Estimated by a model fitted to DFT

{"formula": "RhTe(10-10)/tetragonal YSi2(001) interface", "xc": "estimated r²SCAN+rVV10", "W_sep [J/m2]": 1.6}
{"formula": "ThNi2(0001)/Li2CeP2(0001) interface", "xc": "estimated r²SCAN+rVV10", "remark": "this method failed a lab check: work of separation", "W_sep [J/m2]": 2.2}